Estimates, from a fitted model

# ML-estimated point of fusion [kelvins]; ML-estimated Debye temperature Θ_D [K]; ML-estimated volume per atom [Å³ per atom]; ML-estimated enthalpy of formation from the elements [eV/atom]
SrLi2O2, 1795, 550, 12.1, -2.4
chalcopyrite BeGeAs2, 1394, 409, 19.6, -0.21
Y4OF10, 1694, 437, 12.7, -4.4
CdAlSbTe, 1208, 209, 31, -0.39
K2CuSe3Cl, 745, 189, 27, -1.0
ZnO0.8S0.2, 1936, 394, 13.5, -1.6
As4Li6Zn3, 1325, 394, 16.8, -0.67
K2PdI4 (potassium tetraiodopalladate), 711, 119, 42, -1.1